* Au4NbTi (P4/mmm, no. 123): ML-DFT (r2SCAN) plasma frequency 4.11 eV
* AsIn2Pd3 (Cmcm, no. 63): ML-DFT (r2SCAN) plasma frequency 4.65 eV
* AuGa2Ir (R-3m, no. 166): ML-DFT (r2SCAN) plasma frequency 6.14 eV
* Al14CuSn (Amm2, no. 38): ML-DFT (r2SCAN) plasma frequency 8.27 eV
* Cu7Co (Pmmm): ML-DFT (r2SCAN) plasma frequency 5.41 eV
* Cd2Ge2Li2Sr (R-3m, no. 166): ML-DFT (r2SCAN) plasma frequency 2.21 eV
* CoFe2Mn2 (I4/mmm, no. 139): ML-DFT (r2SCAN) plasma frequency 3.65 eV
* CuGePdTi (F-43m, no. 216): ML-DFT (r2SCAN) plasma frequency 4.00 eV
* Sc4PtPdAl2 (R-3m): ML-DFT (r2SCAN) plasma frequency 3.63 eV
* Mg6S8Sc (Pm, no. 6): ML-DFT (r2SCAN) plasma frequency 1.35 eV
* Co3NbO4 (Cc, no. 9): ML-PBEsol, from the Fermi surface mean plasma frequency 0.90 eV
* ScSi2Y (P-3m1, no. 164): ML-DFT (r2SCAN) plasma frequency 3.30 eV
* AlGa2Ir3P4Pt2 (Pmma, no. 51): ML-DFT (r2SCAN) plasma frequency 3.59 eV
* BaCaZn (I4mm, no. 107): ML-DFT (r2SCAN) plasma frequency 3.44 eV
* Li8Pr7Si10 (Cmmm, no. 65): ML-DFT (r2SCAN) plasma frequency 1.88 eV
* TiCuPtIn (Pmmm): ML-DFT (r2SCAN) plasma frequency 3.71 eV